Machine-learning estimates, not calculations

| crystal | theory | remark | interfacial work of separation [J/m^2] |
|---|---|---|---|
| tetragonal WO3(001)/tetragonal SrMoO4(001) | surrogate r2SCAN+rVV10 | - | 0.64 |
| hexagonal Zn(0001)/orthorhombic LiC(101) | surrogate r2SCAN+rVV10 | this method failed a lab check: work of separation | 0.45 |
| rhombohedral HgIn(10-14)/B2 SmRh(100) | surrogate r2SCAN+rVV10 | - | 2.67 |
| Ca(111) on MoSi2(001) (molybdenum disilicide structure) | surrogate r2SCAN+rVV10 | this method has passed no lab check, and failed one on pairs that react | 2.69 |
| Pt(111) on LiAlO2(100) (γ-LiAlO2 structure) | surrogate r2SCAN+rVV10 | this method failed a lab check: a work of adhesion's change between two substrates | 0.65 |
| cubic PtSn2(111)/orthorhombic NiGe(101) | surrogate r2SCAN+rVV10 | - | 1.7 |
| Fm-3m Ag(110) on I41/amd TaBO4(110) | surrogate r2SCAN+rVV10 | this method failed a lab check: work of separation | 0.64 |
| hexagonal NdGa2(0001)/InSe(0001) (P-6m2) | surrogate r2SCAN+rVV10 | this method failed a lab check: work of separation | 2.05 |
| Li(110) in contact with SrMoO4(112) (scheelite structure) | surrogate r2SCAN+rVV10 | this method failed a lab check: a work of adhesion's change between two substrates | 1.15 |
| orthorhombic Pd3Te2(010)/cubic BaO(100) | surrogate r2SCAN+rVV10 | this method failed a lab check: work of separation | 1.14 |
| Al(001) on InTaO4(010) (wolframite structure) | surrogate r2SCAN+rVV10 | this method failed a lab check: a work of adhesion's change between two substrates | 1.68 |
| Cmcm LaRh(010) on Pm-3m ZrRu(110) | surrogate r2SCAN+rVV10 | - | 2.37 |
| tetragonal Zr2Si(101)/L-Mg2NF(100) | surrogate r2SCAN+rVV10 | this method failed a lab check: work of separation | 1.57 |
| CuPd(110) in contact with AlF3(10−10) (rhombohedral trifluoride structure) | surrogate r2SCAN+rVV10 | this method failed a lab check: a work of adhesion's change between two substrates | 0.27 |
| R-3m RbDyO2(10-11) on P21/c LaVO4(010) | surrogate r2SCAN+rVV10 | - | 1.14 |
| Pm-3m ScRh3(110) on Fm-3m LaMg3(110) | surrogate r2SCAN+rVV10 | - | 3.74 |
| Na(110) on ZnAl2O4(001) (spinel structure) | surrogate r2SCAN+rVV10 | this method failed a lab check: a work of adhesion's change between two substrates | 1.14 |
| hexagonal Tm(10-11)/cubic YSb(100) | surrogate r2SCAN+rVV10 | - | 1.76 |
| Pnma Pd3B(001) on Pm-3m SrTiO3(110) | surrogate r2SCAN+rVV10 | this method failed a lab check: work of separation | 1.53 |
| P63/mmc Nb2GaC(0001) on P6/mmm YCu5(11-21) | surrogate r2SCAN+rVV10 | - | 3.74 |
| Pu2C3-type Y2C3(110)/chalcopyrite MgGeAs2(110) | surrogate r2SCAN+rVV10 | this method failed a lab check: work of separation | 2.04 |
| rhombohedral LaCuO2(01-12)/scheelite-type CaWO4(101) | surrogate r2SCAN+rVV10 | - | 0.96 |
| cubic PdCu3(100)/CsCl-type TiRe(110) | surrogate r2SCAN+rVV10 | - | 4.25 |
| ReO3-type ScF3(110)/tetragonal LaCuOSe(100) | surrogate r2SCAN+rVV10 | - | 0.79 |